Surrogate-model predictions

* monoclinic HfO2, 1NN complex of Nb on the Hf sublattice with substitutional Nb on the Hf site: estimated HSE06 (remark: shallow levels aren't counted) position of the 0/-1 level above the VBM 4.45 eV
* SiC, Mn in interstitial configuration in the +2 charge state, 4H: estimated r2SCAN long-range migration barrier 2.9 eV
* bixbyite In2O3, Ge substituting for In directly beside Te at a site normally held by O: surrogate HSE06 (remark: shallow levels aren't counted) ε(+7/+5) above the valence band maximum 0.31 eV
* silicon, Sb on Si's site next to Zn on Si's site: ML-predicted HSE06 (remark: shallow levels aren't counted) 0/-1 level relative to the VBM 0.29 eV
* rutile GeO2 in P42/mnm, complex of substitutional As on the Ge sublattice and a C atom at an interstitial site: ML-predicted HSE06 binding energy (positive if they attract) (As_Ge(+1) + C_i(+2) → As_Ge–C_i(+3)) -0.23 eV
* alpha-SnO in P4/nmm, S in place of one O atom beside a Ge atom occupying a Sn site: surrogate HSE06 pair binding energy for a Fermi level at mid-gap 0.03 eV
* zinc-blende ZnS, +4 state of Zr on interstitial sites: surrogate r2SCAN migration barrier 1.74 eV
* quartz (SiO2) in P3221, As on O's site next to Sn on Si's site: surrogate HSE06 (remark: shallow levels aren't counted) E(+4/+3) − E_VBM 0.56 eV
* β-Ga2O3 in C2/m, Sr_Ga substitutional defect adjacent to substitutional Be on the Ga site: ML-predicted HSE06 (remark: shallow levels aren't counted) 0/-1 charge-state transition energy above the VBM 1.49 eV
* CdTe in F-43m, O on Te moving with a neighbouring V_Te, q = +1, zinc-blende: surrogate HSE06 activation energy for migration 1.73 eV
* wurtzite GaN in P63mc, complex of an empty Ga lattice site and Li at an interstitial site at nearest-neighbour separation: estimated HSE06 (remark: shallow levels aren't counted) CBM-referenced depth of ε(+1/0) 2.53 eV
* α-Al2O3 in R-3c, nearest-neighbor pair of a sodium atom occupying an aluminum site and arsenic replacing an aluminum atom: surrogate HSE06 energy gain upon As_Al(+2) + Na_Al(-1) → As_Al–Na_Al(+1) 1.41 eV
* bixbyite Y2O3, one B atom in place of a host Y atom as a nearest neighbour of the Cu_Y substitutional defect: ML-estimated HSE06 (remark: shallow levels aren't counted) transition level above valence band (0/-1) 1.77 eV
* wurtzite AlN in P63mc, C on Al's site next to Sc on Al's site: ML-predicted HSE06 (remark: shallow levels aren't counted) 0/-1 level, VBM-referenced 3.97 eV
* rutile SnO2, nearest-neighbour pair of the W_Sn substitutional defect and an interstitial Na atom: ML-HSE06 (remark: shallow levels aren't counted) +2/+1 level, VBM-referenced 2.31 eV
* diamond, As substituting for C next to one Pd atom in place of a host C atom: ML-HSE06 pair binding energy at total charge 0 1.74 eV
* monoclinic ZrO2, Cl at an O site paired with an extra, interstitial Ni atom: ML-estimated HSE06 neutral binding energy 0.57 eV
* HfZrO4 in Pc, Ta substituting for Hf immediately neighbouring one C atom in place of a host Hf atom, an ordered alloy: surrogate HSE06 (remark: shallow levels aren't counted) transition level for -1/-3 relative to the VBM 4.74 eV
* ZnSe, diffusing Al interstitials carrying total charge 0, zinc-blende: ML-HSE06 diffusion barrier 0.99 eV
* zincite (ZnO), substitutional Mg on the Zn sublattice beside Mg on the Zn site: estimated HSE06 binding energy (positive if they attract) (Mg_Zn(0) + Mg_Zn(0) → Mg_Zn–Mg_Zn(0)) -0.01 eV
* MgO in Fm-3m, missing Mg atom paired with interstitial Mn: surrogate HSE06 (remark: shallow levels aren't counted) +1/0 level, VBM-referenced 2.68 eV
* bixbyite Sc2O3, +2 state of S atom at an interstitial site: surrogate HSE06 migration energy 1.75 eV
* germanium, sulfur atom occupying a germanium site next to interstitial manganese: estimated HSE06 binding energy of the neutral pair 1.31 eV
* BN in F-43m, Cd on B's site next to S on N's site: ML-estimated HSE06 (remark: shallow levels aren't counted) CBM-referenced depth of ε(+1/0) 5.04 eV
* Si2N2O in Cmc21, migration of interstitial Sn, orthorhombic, charge +2: ML-predicted r2SCAN long-range migration barrier 0.94 eV
* wurtzite BeO, F on the O sublattice with the Ti-on-Be substitution as its nearest neighbour: surrogate HSE06 charge-neutral pair binding energy 1.82 eV
* CaF2 in Fm-3m, B hopping via vacancies, fluorite-type, on Ca's site, paired with a vacancy of Ca, charge -1: ML-HSE06 rate-limiting migration barrier 1.5 eV
* TiO2 in I41/amd, Co interstitial in the 0 charge state, anatase: ML-estimated HSE06 migration barrier 0.82 eV
* β-Si3N4 in P63/m, one C atom in place of a host N atom next to one Zr atom in place of a host Si atom: surrogate HSE06 complex binding energy for total charge +1 -0.3 eV
* zinc-blende GaAs, Se on As's site next to Si on Ga's site: estimated HSE06 E_B (neutral) -0.1 eV
* bulk 2H-MoS2, lithium atom occupying a molybdenum site next to tungsten on the molybdenum site: surrogate HSE06 stabilization energy of the pair in Li_Mo(-2) + W_Mo(0) → Li_Mo–W_Mo(-2) 0.04 eV